Machine-learning estimates for real and hypothetical materials (not first-principles results)

## YZrCuSn (P4mm)
ML-r2SCAN results
plasma frequency: 3.13 eV

## Sr2ZnGe (P2_1/m)
ML-r2SCAN results
plasma frequency: 0.90 eV

## MgTl4V3Pd5 (Fmmm)
ML-r2SCAN results
plasma frequency: 2.66 eV

## BaLa6ThAs7O (P4/mmm)
ML-r²SCAN+rVV10 results
plasma frequency: 2.40 eV

## Cu12Ni2Mo3Pt2 (P-1)
ML-r2SCAN results
plasma frequency: 3.28 eV

## ordered Zr3GeSb0.5As1.5 (Immm)
ML-r2SCAN results
plasma frequency: 3.17 eV

## CaIrSn (P4/nmm)
ML-r2SCAN results
plasma frequency: 3.41 eV

## CeAuSi (P-62m)
ML-r2SCAN results
plasma frequency: 1.25 eV

## Y2Ga (Pnma)
ML-r2SCAN results
plasma frequency: 1.96 eV

## YbAl7GaNiRu6 (Pm)
ML-r2SCAN results
plasma frequency: 3.13 eV

## Hf5GaBi3 (P63/mcm)
ML-r2SCAN results
plasma frequency: 2.53 eV

## Cu3Zn2Ga (Cmmm)
ML-r²SCAN, from the Fermi surface results
mean plasma energy ħω_p: 8.50 eV

## CaBZn5 (P4/mmm)
ML-r2SCAN results
plasma frequency: 5.58 eV

## HfAu4Zn (C2/m)
ML-r2SCAN results
plasma frequency: 4.75 eV

## Hf2Ir5Ga3 (Cmc21)
ML-r2SCAN results
plasma frequency: 2.43 eV

## BaZn2Ru2O7 (I4/mmm)
ML-r2SCAN results
plasma frequency: 2.57 eV